Rough figures, taken from calculations and perturbed at random.

The upper limit of the migration energy within the (1 0 0) plane for Hf migration by the interstitial mechanism in Ga2O3 (C2/m, β-phase, charge +4) (remark: In r2SCAN a form with the displaced host atom further from the guest, or the host further rearranged, lies up to 0.4 eV below the lowest compact form), according to approximate r2SCAN meta-GGA, is 2.21 eV.
With the approximate r2SCAN meta-GGA functional, the upper bound for the barrier height of long-range 3-D migration for interstitial N diffusion in bulk 2H-molybdenum(IV) sulfide (No. 194, q = -1) works out to about 2.66 eV.
If approximate r2SCAN meta-GGA is used for interstitial Cr diffusion in rhombohedral yttrium oxide fluoride (No. 166, q = +3, unpaired electrons: 3) (remark: r2SCAN's barrier changed by +0.56 eV from the smaller supercell to the larger, so it may not be converged in the cell's size; In r2SCAN the search met a form with two or more host atoms on other elements' sites, 2.6 eV under the path's top), the resulting upper bound for the barrier height of long-range 3-D migration is about 4.24 eV.
The approximate r2SCAN meta-GGA prediction for the upper limit of the migration energy within the (1 0 0) plane of interstitial Ge diffusion in β-gallia (No. 12, q = +2) is 2.20 eV.
